Formula, Symmetry, Case, Functional, Total energy change on exchanging the positions of two nearby atoms [eV]
Er₂RhAs₃, "P6₃/mmc, No. 194", "interchange of one Rh atom and one As atom, charge: 0", ML-DFT-r2SCAN, 2.23
Sc₂Pt₂In, "C2/c, No. 15", "interchange of one In atom and one Pt atom, charge: 0", ML-DFT-r2SCAN, 1.38
Sc₈Ta₄C₄N₇, "R3̄m, No. 166", "interchange of one C atom and one N atom, charge: 0", ML-DFT-r2SCAN, -0.18
Ti₅CoSb₂, "P2, No. 3", "interchange of one Sb atom and one Co atom, charge: 0", ML-DFT-r2SCAN, 1.32
AuZnBi, "Cmcm, No. 63", "interchange of one Zn atom and one Au atom, charge: 0", ML-r2SCAN+rVV10, 0.47
Hf₄W₃, "P6/mmm, No. 191", "interchange of one W atom and one Hf atom, charge: 0", ML-DFT-r2SCAN, 1.68
LaGaOSe2, Pca21, "La and Ga on each other's sites, charge: 0", ML-DFT-r2SCAN, 3.65
FeTa₂O₆, "C2/c, No. 15", "interchange of one Fe atom and one Ta atom, charge: 0", ML-DFT-r2SCAN, 1.58
SrHfO₃, "Pnma, No. 62", "interchange of one Sr atom and one Hf atom, charge: 0", ML-DFT-r2SCAN, 4.15
Mn2PtSn, Imm2, "Pt and Mn on each other's sites, charge: 0", ML-DFT-r2SCAN, 0.57
IrIn3, Pnma, "In and Ir on each other's sites, charge: 0", ML-DFT-r2SCAN, 2.50
ZrTi₃O₈, "Immm, No. 71", "interchange of one Ti atom and one Zr atom, charge: 0", ML-DFT-r2SCAN, -0.29